Estimated by a model fitted to DFT

[ML-estimated r2SCAN+rVV10] Hf-terminated strontium hafnate (010) (orthorhombic perovskite structure) with a nickel monoaluminide (110) overlayer (remark: this method failed a lab check: a work of adhesion's change between two substrates): W_sep = 1.3 J/m2
[ML-estimated r2SCAN+rVV10] I41/amd WB(112) on Fm-3m NaI(100) (remark: this method failed a lab check: work of separation): W_sep = 0.72 J/m2
[ML-estimated r2SCAN+rVV10] P63/mmc Mg(0001) on Cmcm VB(010): W_sep = 2.73 J/m2
[ML-estimated r2SCAN+rVV10] strontium hydride chloride (001) (P4/nmm)/lanthanum yttrium oxide (001) (Pnma): W_sep = 0.61 J/m2
[ML-estimated r2SCAN+rVV10] titanium nitride (100) (Fm3̄m)/PtSn₂(110) (Fm3̄m): W_sep = 1.03 J/m2
[ML-estimated r2SCAN+rVV10] I-42m NiSi3P4(102) on F-43m ScNiSb(110): W_sep = 1.71 J/m2
[ML-estimated r2SCAN+rVV10] P-6m2 InSe(0001) on I-42m Ag2BaGeS4(110): W_sep = 0.35 J/m2
[ML-estimated r2SCAN+rVV10] Al(001) on MoO2(010) (tugarinovite structure) (remark: this method has passed no lab check, and failed one on pairs that react): W_sep = 2.64 J/m2
[ML-estimated r2SCAN+rVV10] LiPb(112̄0) (R3̄m)/magnesium orthosilicate (100) (Pnma) (remark: this method failed a lab check: work of separation): W_sep = 1.12 J/m2
[ML-estimated r2SCAN+rVV10] Ag(001) on Li2SiO3(100) (lithium metasilicate structure) (remark: this method failed a lab check: a work of adhesion's change between two substrates): W_sep = 0.43 J/m2
[ML-estimated r2SCAN+rVV10] R-3c Cr2O3(0001) on Pnma SrCO3(001): W_sep = 1.05 J/m2
[ML-estimated r2SCAN+rVV10] Ag₃PSe₄(110) (Pmn2₁)/Cu₂CdSiSe₄(110) (Pmn2₁): W_sep = 0.51 J/m2
[ML-estimated r2SCAN+rVV10] ScPt(110) (Pm3̄m)/indium phosphide (100) (F4̄3m) (remark: this method failed a lab check: work of separation): W_sep = 2.09 J/m2
[ML-estimated r2SCAN+rVV10] ruthenium aluminide (110) (Pm3̄m)/zirconium monosilicide (010) (Cmcm): W_sep = 3.85 J/m2
[ML-estimated r2SCAN+rVV10] Ti₅Si₄(101) (P4₁2₁2)/bismuth phosphate (101̄0) (P3₁21) (remark: this method failed a lab check: work of separation): W_sep = 1.81 J/m2
[ML-estimated r2SCAN+rVV10] CuAu(101) (P4/mmm)/HoHg(100) (Pm3̄m): W_sep = 3.01 J/m2
[ML-estimated r2SCAN+rVV10] P4/nmm SrHCl(001) on P-3m1 La2O2Se(01-11): W_sep = 0.48 J/m2
[ML-estimated r2SCAN+rVV10] Ti₅Al₂C₃(0001) (R3̄m)/yttrium disilicide (101̄1) (P6/mmm): W_sep = 3.48 J/m2
[ML-estimated r2SCAN+rVV10] nickel monoboride (010) (Cmcm)/barium fluoride (110) (Fm3̄m) (remark: this method failed a lab check: work of separation): W_sep = 0.5 J/m2
[ML-estimated r2SCAN+rVV10] carbon(100) (Fd3̄m)/cesium hexachlorostannate (100) (Fm3̄m): W_sep = 0.19 J/m2
[ML-estimated r2SCAN+rVV10] Pmmn Ag3Sn(100) on P63/mmc Tm(0001): W_sep = 2.71 J/m2
[ML-estimated r2SCAN+rVV10] barium stannate (110) (Pm3̄m)/scandium fluoride (100) (Pm3̄m): W_sep = 1.9 J/m2
[ML-estimated r2SCAN+rVV10] lutetium monosulfide (100) (Fm3̄m)/tribarium silicate (001) (I4/mcm) (remark: this method failed a lab check: work of separation): W_sep = 1.05 J/m2
[ML-estimated r2SCAN+rVV10] PtCoO₂(112̄0) (delafossite structure) with a strontium(111) overlayer (remark: this method has passed no lab check, and failed one on pairs that react): W_sep = 2.77 J/m2
[ML-estimated r2SCAN+rVV10] nickel monosilicide (001) (Pnma)/platinum(111) (Fm3̄m): W_sep = 4.18 J/m2
[ML-estimated r2SCAN+rVV10] FeCo(110) (Pm3̄m)/BaAg₂(011) (Imma): W_sep = 1.98 J/m2
[ML-estimated r2SCAN+rVV10] Cr(110) on HfSi2(111) (C49 structure) (remark: this method has passed no lab check, and failed one on pairs that react): W_sep = 4.2 J/m2
[ML-estimated r2SCAN+rVV10] P63/mmc V2AlC(0001) on Pm-3m TiRu(110): W_sep = 5.54 J/m2
[ML-estimated r2SCAN+rVV10] iron disulfide (100) (Pa3̄)/cadmium diphosphide (110) (Pna2₁): W_sep = 0.71 J/m2
[ML-estimated r2SCAN+rVV10] I4/mmm TiAl3(001) on Cm AlGa3N4(010) [wurtzite (11-20)] (remark: this method failed a lab check: work of separation): W_sep = 3.04 J/m2
[ML-estimated r2SCAN+rVV10] YPd₃(111) (Pm3̄m)/FeNi(001) (P4/mmm): W_sep = 3.21 J/m2
[ML-estimated r2SCAN+rVV10] actinium oxychloride (001) (P4/nmm)/gallium antimonide (100) (F4̄3m): W_sep = 0.53 J/m2